All values below are estimates from a machine-learned model of what the named method would give, not calculations or measurements. Some random noise has been added.

Within the ML-estimated HSE06 approximation, the complex binding energy (sum of the two neutral formation energies minus that of the neutral pair) for a single Pt interstitial and Br at a site normally held by Ge side by side in Ge (Fd-3m) takes the value about 2.0 eV.
ML-estimated HSE06 neutral-pair binding energy for P on a host lattice site and one Zn atom in an interstitial position on neighbouring sites in Ge: 0.50 eV.
The binding energy (drop in energy from two distant neutral defects to one neutral pair) that ML-estimated HSE06 assigns to silicon with an extra Ru atom between lattice sites sitting right next to the La-on-Si substitution is 2.36 eV.
The entry for an interstitial Pt atom paired with one Nb atom in an interstitial position at nearest-neighbour distance in germanium records the ML-estimated HSE06 neutral-state binding energy as 0.98 eV.
Result for the Ru(0001)/Hf-ended aluminium diboride-type HfB2(0001) boundary decorated with C at a dose of 1.3e15 cm^-2 (remark: not checked against measurements), ML-estimated r2SCAN level, interfacial work of separation: 3.66 J/m2.
ML-estimated r2SCAN+rVV10 predicts the relaxed adhesion energy (work per area to split the interface, minimized over which surface keeps the impurity) for Cd(0001) bonded to rock salt-type CaO(110) with O at a coverage of 0.93 ML in between (remark: this method failed a lab check: a work of adhesion's change between two substrates) to be about 0.96 J/m².
Modelling the C-on-O substitution paired with Fe on the Al sublattice at nearest-neighbour distance in α-Al2O3 with ML-estimated HSE06, one finds that the binding energy (energy released when two neutral defects form a neutral pair) is 2.2 eV.
ML-estimated r2SCAN predicts the minimum segregation energy (interface minus semiconductor interior, at the most favourable site) for interstitial Zn placed at the Cr-on-Ge(001) interface (remark: an idealized interface) to be about -3.16 eV.
The short answer is that the ML-estimated HSE06 pairwise binding energy for the Zn_La substitutional defect immediately neighbouring the Zr_La substitutional defect in rhombohedral LaAlO3 (remark: all defects neutral) is 4.1 eV.
